Crystal & Space group & Case & Method & Remark & Result \\
\hline
ordered Cs$_{0.375}$Rb$_{2.625}$ReC$_{3}$ & No. 58 & H interstitial defect & an ML model of the study of a defect (r²SCAN, against HSE06's band edges) & further charges may be stable & formation energy of the defect with the Fermi level at mid-gap, under growth conditions that favour it 0.6 eV \\
RuGa2 & Fddd & Sc on Ga's site, in the growth that favours it most & ML-r²SCAN with HSE06 band edges & further charges may be stable & defect formation enthalpy with the Fermi energy at midgap 1.3 eV \\
AgCuZnSnSe$_{4}$ & No. 82 & Pm incorporated on the Ag sublattice, growth conditions most conducive to defect formation & ML-r²SCAN+rVV10 with HSE06 band edges & further charges may be stable & defect formation enthalpy with the Fermi energy at midgap 2.3 eV \\
AgGaSe$_{2}$ & No. 122 & Sb incorporated on the Se sublattice, growth conditions most conducive to defect formation & ML-r²SCAN with HSE06 band edges & further charges may be stable & defect formation enthalpy with the Fermi energy at midgap 1.2 eV \\
CdV2O6 & C2/m & Sn on V's site, in the growth that favours it most & ML-r²SCAN with HSE06 band edges & further charges may be stable & defect formation enthalpy with the Fermi energy at midgap 2.4 eV \\
CsThS$_{2}$F & No. 11 & Y incorporated on the Th sublattice, growth conditions most conducive to defect formation & ML-r²SCAN with HSE06 band edges & further charges may be stable & defect formation enthalpy with the Fermi energy at midgap 0.5 eV \\
AlGe$_{3}$B$_{3}$O$_{12}$ & No. 12 & O interstitial, growth conditions most conducive to defect formation & ML-r²SCAN with HSE06 band edges & further charges may be stable & defect formation enthalpy with the Fermi energy at midgap 4.3 eV \\
SbAs3Se6 & P21/m & Se on As's site, in the growth that favours it most & ML-r²SCAN+rVV10 with HSE06 band edges & further charges may be stable & defect formation enthalpy with the Fermi energy at midgap 0.6 eV \\